Zr3Co on GaN (10-10) by ML-r2SCAN with HSE06 band edges (remark: this method failed a lab check) => n-type SBH 0.73 eV
tetragonal Pb3AgMg4(001) slab [P4/mmm] by ML-DFT (r2SCAN) => work function Φ 4.16 eV
tetragonal Zn5Se4Te(120) slab [I-4] by ML-DFT (r2SCAN) => VBM depth below vacuum 5.81 eV
amorphous Ta0.47Si0.43Mg0.1O2.13 by an ML model of a learned potential => density ρ 4.70 g cm⁻³
monoclinic InCsSe2 [C2/c] by ML-r2SCAN+rVV10 => bulk modulus B 18.7 GPa
monoclinic C6H8Cl2N2Pd [P2/c] by ML-r2SCAN+rVV10 => hole effective mass 6.2 m0
CuAl (11-2) [C2/m] contact to SrO (100) [Fm-3m] by ML-r2SCAN+rVV10 with HSE06 band edges (remark: this method failed a lab check) => n-type SBH 1.32 eV
amorphous Sn59Ta22Zr19 oxide by ML-r2SCAN with HSE06's shift (remark: a learned potential made the glass; this method failed a lab check) => estimated Tauc gap 3.68 eV
amorphous Si0.51B0.38Ca0.11O1.7 by ML-DFT (r2SCAN) (remark: a learned potential made the glass) => static relative permittivity εr 4.72
bcc metallic rhodium, isolated Sc solute atom by ML-DFT (r2SCAN) => solution energy relative to the elemental solute -2.51 eV
orthorhombic GaLuGd2O6 [Pnma] by ML-DFT (r2SCAN) => isotopically pure average lattice thermal conductivity at 300 K (r2SCAN, BTE) 4.1 W m-1 K-1
cubic Mn2La2O7 [Fd-3m], O diffusing interstitially, path: the easiest by ML-r2SCAN+U on a learned potential's paths => diffusion barrier 1.14 eV
Sr (10-11) [P63/mmc] contact to PbO (100) [Pbcm] by ML-r2SCAN+rVV10 with HSE06 band edges (remark: this method failed a lab check) => n-type SBH 0.14 eV
tetragonal InScTi [P4/nmm] by ML-DFT (r2SCAN) => ωp 2.51 eV
cubic Cr15BiIn16 [I-43m] by ML-r2SCAN+rVV10, quasi-harmonic to first order => αV/3 at 300 K (r2SCAN) 17.3 ×10⁻⁶ K⁻¹
AlGaAs2 (112) [P-4m2] [zincblende (110)]/CuScS2 (11-20) [P3m1] junction by ML-r2SCAN+rVV10 (remark: this method failed a lab check) => interfacial work of separation 0.93 J/m2
cubic AgSc3 [Pm-3m], single Sc ↔ Ag site swap, charge: 0 by ML-DFT (r2SCAN) => energy cost of swapping two nearby atoms 1.13 eV
tetragonal Ga2Ca6O [P42/mmc] by ML-hybrid DFT (HSE06) => estimated bandgap 0.00 eV
Al4SnTe4 [I-4] by ML-HSEsol => high-frequency dielectric constant 8.4
monoclinic SnGaPt2Sr [P21/m], V_Pt (q = 0), Pt-rich by ML-DFT (r2SCAN) => defect formation enthalpy ΔHf 1.44 eV
amorphous Ge0.5Se0.2Te0.18P0.12 by ML-r2SCAN+rVV10 (remark: a learned potential made the glass) => E-modulus 36.8 GPa
Pd6Cu2Si [P42/mnm] by ML-DFT (r2SCAN) => formation energy per atom -0.32 eV atom⁻¹
tetragonal SnBa3Cl8 [I4/mmm] by ML-r2SCAN+rVV10 => hole effective mass 2.27 m0
cubic CdSe (cadmium(II) selenide) [F-43m], Cd diffusing interstitially, ion charge: 2, path: the easiest by ML-r2SCAN on a learned potential's paths => diffusion barrier 0.51 eV